Crystal & Space group & Functional & Valence-band spin splitting [meV] \\
\hline
monoclinic C₁₃H₁₁BrN₂O₃V & P2₁ & ML-r2SCAN + SOC & 0.54 \\
KBaAlS3 & Pnma & ML-r2SCAN + SOC & 0.00 \\
LaTaPt2Sn2 & Pmn21 & ML-r2SCAN + SOC & 12.70 \\
triclinic Ni₅H₁₄Cl₂N₂O₃Nb & P1̄ & ML-r2SCAN + SOC & 0.00 \\
tetragonal LiZnRhF₆ & P4₂nm & ML-r2SCAN + SOC & 0.30 \\
triclinic GaAsO₃Se & P1 & ML-r2SCAN + SOC & 7.43 \\
rhombohedral Ra₄Nb₂SeO₁₂ & R3m & ML-r2SCAN + SOC & 0.43 \\
triclinic B₃₀H₂₈N₂NiSc₄ & P1̄ & ML-r2SCAN + SOC & 0.00 \\